Formula & Symmetry & Functional & Single-crystal elastic constant C12 [GPa] \\
\hline
GeMg$_{2}$PtRh$_{4}$ & P4/mmm & ML-r²SCAN & 107 \\
La$_{8}$O$_{3}$P$_{5}$ & R$\bar{3}$m & ML-r2SCAN+rVV10 & 51 \\